Crystal	Symmetry	Functional	Estimated bandgap energy [eV]
KVO3	P42/ncm	ML-r2SCANh	4.11
Mg2In3	Fdd2	ML-r2SCAN	0.00
Ga15N16Tl	Im-3m	ML-r2SCAN	0.66
Mn11Cu15NiN5	Pmmn	ML-PBEsol	0.00
LaMg2Y2	Cmcm	ML-r2SCAN	0.00
AlMoO6Sr2	P-1	ML-r2SCAN+U	0.90
CaCu2Ge	P63/mmc	ML-r2SCAN	0.00
As2Cu2Th	Pnma	ML-r2SCAN	0.00
MgLaIrPd	F-43m	ML-r2SCAN	0.00
Ca2HfRh9	R-3m	ML-r2SCAN	0.00
Ca2CdRh3Si4	P-4m2	ML-r2SCAN	0.00
BiC2Sc4Zn	P-6m2	ML-r2SCAN	0.00
CRe8W	R3m	ML-r2SCAN	0.00
Ba6NSb2	Cmce	ML-r2SCAN+rVV10	0.00
Fe2RhLi	Pmmm	ML-r2SCAN	0.00
Sc2Rh4InZn	P4mm	ML-r2SCAN	0.00